Estimated by a model fitted to DFT

PtSi (101) on Mg (10-10) by ML-predicted r²SCAN+rVV10 => work per unit area to separate the interface into two free surfaces 2.44 J/m2
TiSi (001) covered by CoAl (110) by ML-predicted r²SCAN+rVV10 (remark: this method has passed no lab check, and failed one on pairs that react) => reversible work per unit area to separate the interface into two free surfaces 3.09 J/m2
Ti (10-11) on HfGe2 (010) by ML-predicted r²SCAN+rVV10 => work per unit area to separate the interface into two free surfaces 4.34 J/m2
YP (100) on LaOF (100) by ML-predicted r²SCAN+rVV10 (remark: this method failed a lab check: work of separation) => work per unit area to separate the interface into two free surfaces 1.22 J/m2
Fddd Sc2S3(001) on R-3m CdCN2(01-12) by ML-predicted r²SCAN+rVV10 => work per unit area to separate the interface into two free surfaces 1.24 J/m2
YPO4 (110) on ScPO4 (110) by ML-predicted r²SCAN+rVV10 => work per unit area to separate the interface into two free surfaces 1.05 J/m2
Pm-3m TiRu(110) on P63/mmc V2AlC(0001) by ML-predicted r²SCAN+rVV10 => work per unit area to separate the interface into two free surfaces 5.47 J/m2
ScSb (100) on TiW (100) [bcc (100)] by ML-predicted r²SCAN+rVV10 => work per unit area to separate the interface into two free surfaces 2.13 J/m2
ErMg (110) on Co2Si (100) by ML-predicted r²SCAN+rVV10 => work per unit area to separate the interface into two free surfaces 3.88 J/m2
LaCd (100) on CaTe (100) by ML-predicted r²SCAN+rVV10 (remark: this method failed a lab check: work of separation) => work per unit area to separate the interface into two free surfaces 0.86 J/m2
Im-3m V(111) on Fm-3m Ar(111) by ML-predicted r²SCAN+rVV10 (remark: this method failed a lab check: work of separation) => work per unit area to separate the interface into two free surfaces 0.13 J/m2
P-6m2 WC(11-20) on P63/mmc Tc(10-11) by ML-predicted r²SCAN+rVV10 => work per unit area to separate the interface into two free surfaces 6.09 J/m2